Si0.6875Ge0.3125/Si0.59375Ge0.40625 on Si0.25Ge0.75(001) was studied in ML-HSE06 + spin-orbit coupling (remark: this method failed a lab check), where its CBO (Si₀.₅₉₃₇₅Ge₀.₄₀₆₂₅ relative to Si₀.₆₈₇₅Ge₀.₃₁₂₅) equals 0.09 eV.

the junction between ZnₓCd₁₋ₓSe (x = 0.9375) and ZnS₁₋ₓSeₓ (x = 0.25), (110) orientation, at the in-plane lattice constant of Zn₀.₅Mg₀.₅S was studied in ML-HSE06 + spin-orbit coupling (remark: this method failed a lab check), where its CBO (ZnS₀.₇₅Se₀.₂₅ relative to Zn₀.₉₃₇₅Cd₀.₀₆₂₅Se) equals 0.05 eV.

the junction between GaSb and In₀.₉₃₇₅Ga₀.₀₆₂₅N₀.₆₈₇₅P₀.₃₁₂₅, (001) orientation, at the in-plane lattice constant of CdS₀.₆₂₅Te₀.₃₇₅ was studied in ML-HSE06 + spin-orbit coupling (remark: this method failed a lab check), where its CBO (In₀.₉₃₇₅Ga₀.₀₆₂₅N₀.₆₈₇₅P₀.₃₁₂₅ relative to GaSb) equals -0.84 eV.

Within ML-HSE06 + spin-orbit coupling, In0.125Ga0.875As0.625P0.375/GaSb on InP(001) (remark: this method failed a lab check) is found to have a CBO (GaSb relative to In₀.₁₂₅Ga₀.₈₇₅As₀.₆₂₅P₀.₃₇₅) of 0.57 eV.

Within ML-HSE06 + spin-orbit coupling, In0.6875Al0.3125As0.1875P0.8125/In0.125Ga0.875P on InAs0.5625P0.4375(001) (remark: this method failed a lab check) is found to have a CBO (In₀.₁₂₅Ga₀.₈₇₅P relative to In₀.₆₈₇₅Al₀.₃₁₂₅As₀.₁₈₇₅P₀.₈₁₂₅) of -0.26 eV.

the junction between CdₓZn₁₋ₓO (x = 0.25) and GaN, (101̄0) orientation, at the in-plane lattice constant of GaN was studied in ML-HSE06 + spin-orbit coupling (remark: this method failed a lab check), where its CBO (GaN relative to Cd₀.₂₅Zn₀.₇₅O) equals 0.84 eV.

Within ML-HSE06 + spin-orbit coupling, the junction between GaSb and InAs₁₋ₓSbₓ (x = 0.5), (001) orientation, at the in-plane lattice constant of Zn₀.₃₇₅Cd₀.₆₂₅Se (remark: this method failed a lab check) is found to have a CBO (InAs₀.₅Sb₀.₅ relative to GaSb) of -0.75 eV.

the junction between InₓGa₁₋ₓAs (x = 0.25) and GaAs₁₋ₓPₓ (x = 0.3125), (001) orientation, at the in-plane lattice constant of Al₀.₅₆₂₅Ga₀.₄₃₇₅P was studied in ML-HSE06 + spin-orbit coupling (remark: this method failed a lab check), where its CBO (GaAs₀.₆₈₇₅P₀.₃₁₂₅ relative to In₀.₂₅Ga₀.₇₅As) equals 0.37 eV.

Within ML-HSE06 + spin-orbit coupling, the junction between InₓAl₁₋ₓP (x = 0.6875) and HgₓCd₁₋ₓTe (x = 0.1875), (001) orientation, at the in-plane lattice constant of CdTe (remark: this method failed a lab check) is found to have a CBO (Hg₀.₁₈₇₅Cd₀.₈₁₂₅Te relative to In₀.₆₈₇₅Al₀.₃₁₂₅P) of 0.21 eV.

Within ML-HSE06 + spin-orbit coupling, In0.125Ga0.875Sb/In0.4375Al0.5625As0.9375Sb0.0625 on GaSb(001) (remark: this method failed a lab check) is found to have a CBO (In₀.₄₃₇₅Al₀.₅₆₂₅As₀.₉₃₇₅Sb₀.₀₆₂₅ relative to In₀.₁₂₅Ga₀.₈₇₅Sb) of -0.18 eV.

the junction between In₀.₃₁₂₅Al₀.₃₁₂₅Ga₀.₃₇₅P and In₀.₂₅Al₀.₇₅As₀.₆₈₇₅Sb₀.₃₁₂₅, (001) orientation, at the in-plane lattice constant of InP was studied in ML-HSE06 + spin-orbit coupling (remark: this method failed a lab check), where its CBO (In₀.₂₅Al₀.₇₅As₀.₆₈₇₅Sb₀.₃₁₂₅ relative to In₀.₃₁₂₅Al₀.₃₁₂₅Ga₀.₃₇₅P) equals 0.39 eV.

Within ML-HSE06 + spin-orbit coupling, the junction between In₀.₆₂₅Al₀.₃₇₅As₀.₆₂₅Sb₀.₃₇₅ and In₀.₈₁₂₅Ga₀.₁₈₇₅P₀.₇₅Sb₀.₂₅, (001) orientation, at the in-plane lattice constant of GaSb (remark: this method failed a lab check) is found to have a CBO (In₀.₈₁₂₅Ga₀.₁₈₇₅P₀.₇₅Sb₀.₂₅ relative to In₀.₆₂₅Al₀.₃₇₅As₀.₆₂₅Sb₀.₃₇₅) of -0.21 eV.

the junction between AlₓGa₁₋ₓAs (x = 0.5) and AlAs, (001) orientation, at the in-plane lattice constant of InP was studied in ML-HSE06 + spin-orbit coupling (remark: this method failed a lab check), where its CBO (AlAs relative to Al₀.₅Ga₀.₅As) equals -0.11 eV.

Within ML-HSE06 + spin-orbit coupling, the junction between Si₁₋ₓGeₓ (x = 0.375) and Si₁₋ₓGeₓ (x = 0.5), (110) orientation, at the in-plane lattice constant of GaAs (remark: this method failed a lab check) is found to have a CBO (Si₀.₅Ge₀.₅ relative to Si₀.₆₂₅Ge₀.₃₇₅) of 0.09 eV.

InAs0.4375P0.5625/MgS0.4375Se0.5625 on GaAs(110) was studied in ML-HSE06 + spin-orbit coupling (remark: this method failed a lab check), where its CBO (MgS₀.₄₃₇₅Se₀.₅₆₂₅ relative to InAs₀.₄₃₇₅P₀.₅₆₂₅) equals 0.82 eV.

Within ML-HSE06 + spin-orbit coupling, the junction between InₓAl₁₋ₓSb (x = 0.125) and Al₀.₄₃₇₅Ga₀.₅₆₂₅P₀.₀₆₂₅Sb₀.₉₃₇₅, (001) orientation, at the in-plane lattice constant of AlSb (remark: this method failed a lab check) is found to have a CBO (Al₀.₄₃₇₅Ga₀.₅₆₂₅P₀.₀₆₂₅Sb₀.₉₃₇₅ relative to In₀.₁₂₅Al₀.₈₇₅Sb) of -0.25 eV.

GaSb/In0.3125Al0.6875As on In0.125Al0.875Sb(001) was studied in ML-HSE06 + spin-orbit coupling (remark: this method failed a lab check), where its CBO (In₀.₃₁₂₅Al₀.₆₈₇₅As relative to GaSb) equals -0.06 eV.

the junction between ZnSe and HgₓZn₁₋ₓSe (x = 0.125), (110) orientation, at the in-plane lattice constant of GaAs was studied in ML-HSE06 + spin-orbit coupling (remark: this method failed a lab check), where its CBO (Hg₀.₁₂₅Zn₀.₈₇₅Se relative to ZnSe) equals -0.27 eV.

Within ML-HSE06 + spin-orbit coupling, the junction between In₀.₇₅Al₀.₂₅As₀.₈₁₂₅P₀.₁₈₇₅ and AlAs, (001) orientation, at the in-plane lattice constant of AlP (remark: this method failed a lab check) is found to have a CBO (AlAs relative to In₀.₇₅Al₀.₂₅As₀.₈₁₂₅P₀.₁₈₇₅) of 0.11 eV.

Hg0.1875Zn0.8125S0.125Te0.875/Al0.25Ga0.75As0.5625Sb0.4375 on GaAs(001) was studied in ML-HSE06 + spin-orbit coupling (remark: this method failed a lab check), where its CBO (Al₀.₂₅Ga₀.₇₅As₀.₅₆₂₅Sb₀.₄₃₇₅ relative to Hg₀.₁₈₇₅Zn₀.₈₁₂₅S₀.₁₂₅Te₀.₈₇₅) equals 0.01 eV.

the junction between Al₀.₅Ga₀.₅As₀.₃₁₂₅P₀.₆₈₇₅ and GaAs, (001) orientation, at the in-plane lattice constant of In₀.₁₂₅Ga₀.₈₇₅As was studied in ML-HSE06 + spin-orbit coupling (remark: this method failed a lab check), where its CBO (GaAs relative to Al₀.₅Ga₀.₅As₀.₃₁₂₅P₀.₆₈₇₅) equals -0.07 eV.

the junction between GaAs₁₋ₓPₓ (x = 0.375) and Ge, (001) orientation, at the in-plane lattice constant of GaAs was studied in ML-HSE06 + spin-orbit coupling (remark: this method failed a lab check), where its CBO (Ge relative to GaAs₀.₆₂₅P₀.₃₇₅) equals -0.20 eV.

the junction between InₓAl₁₋ₓAs (x = 0.8125) and In₀.₂₅Al₀.₇₅As₀.₁₈₇₅Sb₀.₈₁₂₅, (110) orientation, at the in-plane lattice constant of InAs was studied in ML-HSE06 + spin-orbit coupling (remark: this method failed a lab check), where its CBO (In₀.₂₅Al₀.₇₅As₀.₁₈₇₅Sb₀.₈₁₂₅ relative to In₀.₈₁₂₅Al₀.₁₈₇₅As) equals 1.17 eV.

Within ML-HSE06 + spin-orbit coupling, the junction between GaSb and HgₓZn₁₋ₓTe (x = 0.6875), (001) orientation, at the in-plane lattice constant of In₀.₉₃₇₅Al₀.₀₆₂₅As (remark: this method failed a lab check) is found to have a CBO (Hg₀.₆₈₇₅Zn₀.₃₁₂₅Te relative to GaSb) of -0.53 eV.

Within ML-HSE06 + spin-orbit coupling, the junction between AlₓGa₁₋ₓSb (x = 0.5625) and ZnS, (110) orientation, at the in-plane lattice constant of In₀.₃₇₅Al₀.₆₂₅As (remark: this method failed a lab check) is found to have a CBO (ZnS relative to Al₀.₅₆₂₅Ga₀.₄₃₇₅Sb) of -0.26 eV.

Within ML-HSE06 + spin-orbit coupling, the junction between InₓGa₁₋ₓAs (x = 0.5) and ZnS₀.₃₇₅Se₀.₃₁₂₅Te₀.₃₁₂₅, (001) orientation, at the in-plane lattice constant of InP (remark: this method failed a lab check) is found to have a CBO (ZnS₀.₃₇₅Se₀.₃₁₂₅Te₀.₃₁₂₅ relative to In₀.₅Ga₀.₅As) of 0.69 eV.

Within ML-HSE06 + spin-orbit coupling, ZnSe/In0.25Ga0.75As on Ge(001) (remark: this method failed a lab check) is found to have a CBO (In₀.₂₅Ga₀.₇₅As relative to ZnSe) of -0.35 eV.

Zn0.125Mg0.875S0.6875Te0.3125/ZnS0.25Te0.75 on GaAs(001) was studied in ML-HSE06 + spin-orbit coupling (remark: this method failed a lab check), where its CBO (ZnS₀.₂₅Te₀.₇₅ relative to Zn₀.₁₂₅Mg₀.₈₇₅S₀.₆₈₇₅Te₀.₃₁₂₅) equals 0.01 eV.

the junction between In₀.₂₅Ga₀.₇₅As₀.₈₁₂₅P₀.₁₈₇₅ and InₓGa₁₋ₓAs (x = 0.1875), (110) orientation, at the in-plane lattice constant of InP was studied in ML-HSE06 + spin-orbit coupling (remark: this method failed a lab check), where its CBO (In₀.₁₈₇₅Ga₀.₈₁₂₅As relative to In₀.₂₅Ga₀.₇₅As₀.₈₁₂₅P₀.₁₈₇₅) equals -0.05 eV.

Al0.625Ga0.375As/In0.25Al0.75As on Ge(110) was studied in ML-HSE06 + spin-orbit coupling (remark: this method failed a lab check), where its CBO (In₀.₂₅Al₀.₇₅As relative to Al₀.₆₂₅Ga₀.₃₇₅As) equals -0.21 eV.

InP/Al0.75Ga0.25Sb on InP(001) was studied in ML-HSE06 + spin-orbit coupling (remark: this method failed a lab check), where its CBO (Al₀.₇₅Ga₀.₂₅Sb relative to InP) equals 0.58 eV.

Within ML-HSE06 + spin-orbit coupling, the junction between InₓAl₁₋ₓP (x = 0.25) and In₀.₁₈₇₅Al₀.₈₁₂₅As₀.₄₃₇₅P₀.₅₆₂₅, (110) orientation, at the in-plane lattice constant of In₀.₁₂₅Ga₀.₈₇₅P (remark: this method failed a lab check) is found to have a CBO (In₀.₁₈₇₅Al₀.₈₁₂₅As₀.₄₃₇₅P₀.₅₆₂₅ relative to In₀.₂₅Al₀.₇₅P) of -0.04 eV.